Estimated by a model fitted to DFT

monoclinic hafnia, complex of hafnium-site barium and a native oxygen interstitial | surrogate hybrid DFT (HSE06) (remark: shallow levels aren't counted) | transition level above valence band (-2/-4) 2.95 eV